Surrogate-model predictions

Calculations on F on O's site next to interstitial Li in α-SnO (P4/nmm) with surrogate HSE06 yield a binding energy (> 0 is attractive) for neutral pair from neutral constituents of -0.18 eV.
With ML-HSE06, we obtain for O-site Ga neighboring Sn-site C in rutile tin(IV) oxide (P4₂/mnm, no. 136) a binding energy (> 0 is attractive) for C_Sn⁰ + Ga_O⁵⁺ -> (C_Sn-Ga_O)⁵⁺ of 3.05 eV.
With ML-predicted HSE06, we obtain for Si-site Zr neighboring Si-site Sn in beta-trisilicon tetranitride a binding energy (> 0 is attractive) for Fermi level at the conduction band minimum of -1.46 eV.
With ML-estimated HSE06, we obtain for Zr-site Li neighboring Zr-site Ga in m-zirconium oxide a binding energy (> 0 is attractive) for Ga_Zr¹⁻ + Li_Zr³⁻ -> (Ga_Zr-Li_Zr)⁴⁻ of -0.21 eV.
Calculations on Ga-site Y neighboring Ga-site Ti in monoclinic gallia with ML-predicted HSE06 yield a binding energy (> 0 is attractive) for neutral pair from neutral constituents of 0.04 eV.
With estimated HSE06, we obtain for O-site S neighboring O-site S in zircon-type hafnium(IV) silicate a binding energy (> 0 is attractive) for neutral pair from neutral constituents of 0.31 eV.
Calculations on In-site Sn neighboring In-site Si in monoclinic indium gallium zinc oxide (P2/m, no. 10) (alloy with ordered site occupancy) with ML-estimated HSE06 yield a binding energy (> 0 is attractive) for neutral pair from neutral constituents of -0.28 eV.
Calculations on Al-site Sn neighboring N-site Se in wurtzite aluminium nitride with ML-estimated HSE06 yield a binding energy (> 0 is attractive) for Se_N¹⁺ + Sn_Al¹⁺ -> (Se_N-Sn_Al)²⁺ of -0.71 eV.
With ML-predicted HSE06, we obtain for an interstitial Cl atom neighboring a Si vacancy in 4H-carborundum a binding energy (> 0 is attractive) for V_Si⁰ + Clᵢ¹⁺ -> (V_Si-Clᵢ)¹⁺ of 3.17 eV.
Calculations on an interstitial Fe atom neighboring a substitutional Lu impurity in diamond (carbon) with estimated HSE06 yield a binding energy (> 0 is attractive) for Lu_C¹⁻ + Feᵢ⁰ -> (Lu_C-Feᵢ)¹⁻ of 1.6 eV.
Calculations on an O interstitial neighboring Hf-site Sr in monoclinic ordered Hf₀.₅Zr₀.₅O₂ (Pc, no. 7) (alloy with ordered site occupancy) with ML-estimated HSE06 yield a binding energy (> 0 is attractive) for Sr_Hf⁰ + Oᵢ²⁺ -> (Sr_Hf-Oᵢ)²⁺ of 1.31 eV.
With ML-predicted HSE06, we obtain for Zn-site Re neighboring Zn-site Ge in B4 zinc monoxide a binding energy (> 0 is attractive) for Ge_Zn²⁺ + Re_Zn²⁺ -> (Ge_Zn-Re_Zn)⁴⁺ of -1.62 eV.
With estimated HSE06, we obtain for Ti-site Nb neighboring Ti-site Be in rutile titanium(IV) oxide a binding energy (> 0 is attractive) for neutral pair from neutral constituents of 2.64 eV.
Calculations on Hf-site Li neighboring Hf-site Ca in monoclinic hafnium dioxide (P2₁/c, no. 14) with ML-estimated HSE06 yield a binding energy (> 0 is attractive) for Fermi level at the host's own trapped hole's level of 0.64 eV.
With estimated HSE06, we obtain for C on O's site next to Sc on Mg's site in MgO (Fm-3m) a binding energy (> 0 is attractive) for neutral pair from neutral constituents of 3.79 eV.
With ML-predicted HSE06, we obtain for O-site S neighboring O-site Cl in α-quartz germanium oxide a binding energy (> 0 is attractive) for Cl_O¹⁺ + S_O¹⁺ -> (Cl_O-S_O)²⁺ of -0.3 eV.
Calculations on In on Si's site next to interstitial K in ZrSiO4 (I41/amd) with ML-predicted HSE06 yield a binding energy (> 0 is attractive) for neutral pair from neutral constituents of 6.16 eV.
Calculations on S-site Se neighboring W-site Mg in 2H-tungsten(IV) sulfide (P6₃/mmc, no. 194) with surrogate HSE06 yield a binding energy (> 0 is attractive) for Mg_W¹⁻ + Se_S⁰ -> (Mg_W-Se_S)¹⁻ of 0.2 eV.
Calculations on Ge-site Sb neighboring Ge-site Ba in zinc-blende Si₀.₅Ge₀.₅ (F4̄3m, no. 216) (alloy with ordered site occupancy) with ML-predicted HSE06 yield a binding energy (> 0 is attractive) for neutral pair from neutral constituents of 0.77 eV.
With ML-estimated HSE06, we obtain for a La vacancy neighboring La-site Sn in A-lanthanum(III) oxide a binding energy (> 0 is attractive) for Fermi level in the middle of the gap of 0.66 eV.
With ML-estimated HSE06, we obtain for an interstitial K atom neighboring Mo-site W in 2H-molybdenum(IV) sulfide (P6₃/mmc, no. 194) a binding energy (> 0 is attractive) for W_Mo⁰ + Kᵢ¹⁺ -> (W_Mo-Kᵢ)¹⁺ of -0.07 eV.
Calculations on Ga-site Zn neighboring Ga-site Sr in hexagonal gallium mononitride with ML-predicted HSE06 yield a binding energy (> 0 is attractive) for neutral pair from neutral constituents of 0.72 eV.
Calculations on Zn-site B neighboring Zn-site Ag in cubic zinc telluride (F4̄3m, no. 216) with ML-predicted HSE06 yield a binding energy (> 0 is attractive) for neutral pair from neutral constituents of 2.48 eV.
With ML-HSE06, we obtain for Al-site Zr neighboring O-site Ga in rhombohedral lanthanum aluminum oxide a binding energy (> 0 is attractive) for Ga_O¹⁻ + Zr_Al¹⁺ -> (Ga_O-Zr_Al)⁰ of 0.53 eV.
With ML-HSE06, we obtain for Ga-site In neighboring Ga-site C in zinc-blende gallium monoarsenide a binding energy (> 0 is attractive) for Fermi level in the middle of the gap of 0.15 eV.
With surrogate HSE06, we obtain for In-site Lu neighboring In-site Lu in bixbyite indium sesquioxide (Ia3̄, no. 206) a binding energy (> 0 is attractive) for neutral pair from neutral constituents of 0 eV.
With ML-estimated HSE06, we obtain for interstitial Be next to interstitial Ni in theta-Al2O3 (C2/m) a binding energy (> 0 is attractive) for Fermi level in the middle of the gap of -0.07 eV.
With surrogate HSE06, we obtain for an interstitial Na atom neighboring a substitutional Al impurity in diamond cubic elemental silicon a binding energy (> 0 is attractive) for Fermi level in the middle of the gap of 0.57 eV.
With ML-estimated HSE06, we obtain for O-site F neighboring Sc-site B in cubic scandium(III) oxide a binding energy (> 0 is attractive) for Fermi level at the conduction band minimum of 1.01 eV.
Calculations on a vacancy of O next to interstitial Be in α-quartz SiO2 (P3221) with surrogate HSE06 yield a binding energy (> 0 is attractive) for V_O²⁺ + Beᵢ²⁺ -> (V_O-Beᵢ)⁴⁺ of -2.5 eV.
With surrogate HSE06, we obtain for In-site Nb neighboring In-site Ca in zinc-blende indium monophosphide (F4̄3m, no. 216) a binding energy (> 0 is attractive) for Fermi level at the conduction band minimum of 0.06 eV.
Calculations on an interstitial O atom neighboring Al-site Ca in zinc-blende aluminium arsenide with ML-predicted HSE06 yield a binding energy (> 0 is attractive) for Ca_Al⁰ + Oᵢ⁰ -> (Ca_Al-Oᵢ)⁰ of 0.43 eV.